Estimates for ideal, clean interfaces

Task: estimate the ML-r2SCAN+rVV10 result for cubic BaSe(100) covered by PbFCl-type BaHBr(001).
Answer: work of separation 0.54 J/m²